Values estimated by a neural network.

When hexagonal Cs$_3$Al$_2$F$_9$ (P6$_3$/mmc, No. 194) (at 300 kelvin) is calculated with ML-DFT (r2SCAN), the isotopically pure lattice thermal conductivity is 0.97 W m-1 K-1.
When monoclinic Y$_3$Tl$_2$Ga$_5$Te$_{13}$ (Cc, No. 9) (temperature: 300) is calculated with ML-r2SCAN+rVV10, the mean κ$_{lat}$ at 300 K with no phonon–isotope scattering (r2SCAN phonon BTE) is 0.293 W m-1 K-1.
When tetragonal LiHg$_2$GaTe$_4$ (I$\bar{4}$, No. 82) (at 300 kelvin) is calculated with ML-r2SCAN+rVV10, the isotopically pure lattice thermal conductivity is 0.70 W m-1 K-1.
We ran ML-r2SCAN+U on monoclinic CaCdCuHgF$_{12}$ (P2$_1$/c, No. 14) (at 300 kelvin) and found that its isotopically pure lattice thermal conductivity is 0.96 W m-1 K-1.